Surrogate-model predictions

1. BaCl2(001) with a LaBr3(10-10) overlayer: ML-r2SCAN+rVV10 work of separation per unit area 0.36 J m-2
2. Cmcm LaRh(010) on Pnma NiGe(101): ML-r2SCAN+rVV10 work of separation per unit area 2.51 J m-2
3. BaF2(111) with a KNdS2(10-11) overlayer: ML-r2SCAN+rVV10 work of separation per unit area 0.48 J m-2
4. AgCl(100) with a MoSi2(110) overlayer: ML-r2SCAN+rVV10 (remark: this method failed a lab check: work of separation) work of separation per unit area 1.3 J m-2
5. La2O2S(01-11) with a HfIr3(110) overlayer: ML-r2SCAN+rVV10 (remark: this method failed a lab check: work of separation) work of separation per unit area 1.93 J m-2
6. ScF3(110) with a Hf2S(0001) overlayer: ML-r2SCAN+rVV10 (remark: this method failed a lab check: work of separation) work of separation per unit area 1.28 J m-2
7. Ru(0001) with an YPd3(111) overlayer: ML-r2SCAN+rVV10 work of separation per unit area 3.7 J m-2
8. Bi2MgO6(110) with an YPd3(110) overlayer: ML-r2SCAN+rVV10 (remark: this method failed a lab check: work of separation) work of separation per unit area 4.61 J m-2
9. BaZrN2(001) with an In(110) overlayer: ML-r2SCAN+rVV10 (remark: this method failed a lab check: work of separation) work of separation per unit area 0.8 J m-2
10. hexagonal MoS2(0001) with a CoGe2(201) overlayer: ML-r2SCAN+rVV10 (remark: this method failed a lab check: work of separation) work of separation per unit area 0.67 J m-2
11. AlAsO4(0001) with a K3As(0001) overlayer: ML-r2SCAN+rVV10 work of separation per unit area 1.58 J m-2
12. film of Pb(111) on KCl(001): ML-r2SCAN+rVV10 (remark: this method failed a lab check: a work of adhesion's change between two substrates) interface separation energy 0.23 J m-2
13. Ge(111) with a t-ZrO2(001) overlayer: ML-r2SCAN+rVV10 work of separation per unit area 0.8 J m-2
14. LaSeF(0001) with a Ba2PbO4(112) overlayer: ML-r2SCAN+rVV10 work of separation per unit area 1.67 J m-2
15. film of Ag(111) on HfSi(210): ML-r2SCAN+rVV10 (remark: this method has passed no lab check, and failed one on pairs that react) interface separation energy 2.2 J m-2
16. Si2N2O(010) with a TiGe2(001) overlayer: ML-r2SCAN+rVV10 (remark: this method failed a lab check: work of separation) work of separation per unit area 2.05 J m-2